Surrogate-model predictions for real and hypothetical materials (not simulated directly):

tetragonal ordered ReI1.2Br1.8 (P4/n) by ML-HSE => estimated band-gap energy 1.87 eV
trigonal CuNbSc2N4 (P3m1) by ML-HSE => estimated band-gap energy 1.17 eV
monoclinic YBiO2Se (P21/m) by ML-G0W0 with spin-orbit coupling => estimated band-gap energy 2.94 eV
K2Mo3PCl8O7 (C2) by ML-HSE => estimated band-gap energy 2.04 eV